Approximate values from a learned model for possibly hypothetical materials (not first-principles results):

Calculations on the Zn(0001) [P63/mmc]/Pr2O2Se(0001) [P-3m1] contact with ML-r2SCAN+rVV10 with HSE06 band edges (remark: this method failed a lab check; 4f levels left out) yield an n-SBH of 1.20 eV.

With ML-r2SCAN+rVV10 with HSE06 band edges, we obtain for the HoTl(110) [Pm-3m]/CaI2(0001) [P-3m1] contact (remark: this method failed a lab check; 4f levels left out) an n-SBH of 0.58 eV.

Calculations on the NiMnSb(111) [F-43m]/Bi4Te3(10-11) [R-3m] contact with ML-r2SCAN+rVV10 with HSE06 band edges (remark: this method failed a lab check) yield an n-SBH of 0.05 eV.

Calculations on the Ti(0001) [P63/mmc]/Li3Sb(100) [Fm-3m] contact, lattice match 4 with ML-r2SCAN+rVV10 with HSE06 band edges (remark: this method failed a lab check) yield an n-SBH of 0.15 eV.

With ML-r2SCAN+rVV10 with HSE06 band edges, we obtain for the Ta(100) [Im-3m]/MgCN2(01-12) [R-3m] contact (remark: this method failed a lab check) an n-SBH of 1.54 eV.

With ML-r2SCAN+rVV10 with HSE06 band edges, we obtain for P21/c Pt5Se4(001) on I-42m Cu2CdSnTe4(001) (remark: this method failed a lab check) an n-SBH of 0.25 eV.

Calculations on the TiN(100) [Fm-3m]/Ag2SiO3(001) [P212121] contact with ML-r2SCAN+rVV10 with HSE06 band edges (remark: this method failed a lab check) yield an n-SBH of 0.30 eV.

Calculations on Ibam V6Si5(011) on F-43m CdSe(110) with ML-r2SCAN+rVV10 with HSE06 band edges (remark: this method failed a lab check) yield an n-SBH of -0.25 eV.

With ML-r2SCAN+rVV10 with HSE06 band edges, we obtain for I4/m Nb5Se4(110) on Pnma Rb2ZnCl4(010) (remark: this method failed a lab check) an n-SBH of 1.43 eV.

Calculations on the V3Sn(100) [Pm-3n]/MgO2H2(0001) [P-3m1] contact with ML-r2SCAN+rVV10 with HSE06 band edges (remark: this method failed a lab check) yield an n-SBH of 2.00 eV.

With ML-r2SCAN+rVV10 with HSE06 band edges, we obtain for Pm-3m LuPd(100) on F-43m BAs(111)B (remark: this method failed a lab check) an n-SBH of 1.22 eV.

Calculations on the HfN(100) [Fm-3m]/Na3Sb(0001) [P63/mmc] contact with ML-r2SCAN+rVV10 with HSE06 band edges (remark: this method failed a lab check) yield an n-SBH of -0.44 eV.

Calculations on the ScRh3(110) [Pm-3m]/K2Se3(010) [Cmc21] contact with ML-r2SCAN+rVV10 with HSE06 band edges (remark: this method failed a lab check) yield an n-SBH of 0.21 eV.

Calculations on the LuIr2(110) [Fd-3m]/KAs(001) [P212121] contact with ML-r2SCAN+rVV10 with HSE06 band edges (remark: this method failed a lab check) yield an n-SBH of 0.64 eV.

With ML-r2SCAN+rVV10 with HSE06 band edges, we obtain for P63/mmc TiSe(10-10) on P4/nmm Bi2OS2(001) (remark: this method failed a lab check) an n-SBH of -0.42 eV.

With ML-r2SCAN+rVV10 with HSE06 band edges, we obtain for Fm-3m NiSi2(111) on P63/mmc AgAlO2(10-10) (remark: this method failed a lab check) an n-SBH of 0.67 eV.

With ML-r2SCAN+rVV10 with HSE06 band edges, we obtain for the Rh(110) [Fm-3m]/Sc2Se3(001) [Fddd] contact (remark: this method failed a lab check) an n-SBH of 0.38 eV.

With ML-r2SCAN+rVV10 with HSE06 band edges, we obtain for the PaAs2(001) [P4/nmm]/GeTe(11-20) [R3m] contact (remark: this method failed a lab check) an n-SBH of 0.68 eV.

With ML-r2SCAN+rVV10 with HSE06 band edges, we obtain for P6/mmm ThNi2(10-11) on P21/m Y2S3(10-1) (remark: this method failed a lab check) an n-SBH of 0.15 eV.

With ML-r2SCAN+rVV10 with HSE06 band edges, we obtain for P63/mmc Be(0001) on Fm-3m CaF2(111) (remark: this method failed a lab check) an n-SBH of 3.63 eV.

Calculations on the Co(100) [Fm-3m]/Bi2TeO5(100) [Aem2] contact with ML-r2SCAN+rVV10 with HSE06 band edges (remark: this method failed a lab check) yield an n-SBH of 0.98 eV.

With ML-r2SCAN+rVV10 with HSE06 band edges, we obtain for the LaB6(111) [Pm-3m]/SrZnF4(001) [I41/a] contact (remark: this method failed a lab check) an n-SBH of 1.40 eV.

With ML-r2SCAN+rVV10 with HSE06 band edges, we obtain for the YSi(111) [Cmcm]/MgO(100) [Fm-3m] contact (remark: this method failed a lab check) an n-SBH of 2.78 eV.

With ML-r2SCAN+rVV10 with HSE06 band edges, we obtain for Pnma Ni2Si(001) on I4/mmm Ca2ZnN2(001) (remark: this method failed a lab check) an n-SBH of 0.67 eV.

Calculations on Im-3m Nb(111) on Pbcn AlTaO4(001), fit 2 with ML-r2SCAN+rVV10 with HSE06 band edges (remark: this method failed a lab check) yield an n-SBH of 0.65 eV.

Calculations on the Cu3Sn(100) [Pmmn]/AgInTe2(001) [I-42d] contact with ML-r2SCAN+rVV10 with HSE06 band edges (remark: this method failed a lab check) yield an n-SBH of 0.40 eV.

With ML-r2SCAN+rVV10 with HSE06 band edges, we obtain for the ZrH2(101) [I4/mmm]/LiCl(100) [Fm-3m] contact (remark: this method failed a lab check) an n-SBH of 3.30 eV.

Calculations on the ScSi(001) [Cmcm]/Sb2TeSe2(0001) [R3m] contact with ML-r2SCAN+rVV10 with HSE06 band edges (remark: this method failed a lab check) yield an n-SBH of -0.28 eV.

Calculations on the NbRu(110) [P4/mmm]/Dy2O3(110) [Ia-3] contact with ML-r2SCAN+rVV10 with HSE06 band edges (remark: this method failed a lab check; 4f levels left out) yield an n-SBH of 1.26 eV.

With ML-r2SCAN+rVV10 with HSE06 band edges, we obtain for the TiSi2(001) [Fddd]/ZrSiO4(110) [I41/amd] contact (remark: this method failed a lab check) an n-SBH of 1.50 eV.

Calculations on P4/nmm Ta2Se(001) on C2/m As2Te3(100) with ML-r2SCAN+rVV10 with HSE06 band edges (remark: this method failed a lab check) yield an n-SBH of -0.01 eV.

Calculations on the Be(10-10) [P63/mmc]/Bi2S3(100) [Pnma] contact with ML-r2SCAN+rVV10 with HSE06 band edges (remark: this method failed a lab check) yield an n-SBH of -0.13 eV.